crystal	space group	system	method	remark	result
Tl₅Mn₅O₁₆	P1	-	ML-DFT-r2SCAN	-	heat of formation -1.40 eV per atom
CsTaSe₃	Pnma	-	ML-HSE06+D3	-	estimated VBM–CBM gap 1.09 eV
tetragonal BaZrN₂(001)/cubic SrMnO₃(111) interface	-	-	ML-r2SCAN+rVV10 with HSE06 band edges	-	Ev(BaZrN₂) - Ev(SrMnO₃) 1.03 eV
4H-SiC/amorphous Dy₂Sr₂O₅ interface	-	-	ML-r2SCAN with hybrid band edges	a learned potential made the glass; this method failed a lab check; 4f levels left out	Ec(Dy₂Sr₂O₅) - Ec(4H-SiC) -0.45 eV
Os(0001) on Ta2O5(100) (B-type pentoxide structure)	-	-	ML-r2SCAN+rVV10	this method failed a lab check	separation work 1.36 J/m^2
YAg₄Cd₈	Cm	-	ML-DFT-HSE06	-	estimated VBM–CBM gap 0.00 eV
trigonal MgCl₂(0001)/cubic FeSi(100) interface	-	-	ML-r2SCAN+rVV10 with HSE06 band edges	-	Ev(MgCl₂) - Ev(FeSi) -4.45 eV
CaZnO2	P3m1	(11-20) surface	ML-DFT-r2SCAN	-	surface energy γ 0.90 J/m^2
cubic SnTe(111) on top of fcc Au(110), lattice match 4	-	-	ML-r2SCAN+rVV10	this method failed a lab check	ideal work of separation (W_sep) 1.33 J/m^2
K₁₂PuCu₁₀I₂	C2/m	-	ML-DFT-HSE06	-	estimated VBM–CBM gap 0.00 eV
Ca₄Y₄CuIrRh	Cm	-	ML-DFT-r2SCAN	-	shear modulus μ 18.1 GPa
rhombohedral Sb(0001)/β-YSF(0001) Schottky contact	-	-	ML-r2SCAN+rVV10 with HSE06 band edges	this method failed a lab check	n-type SBH 1.03 eV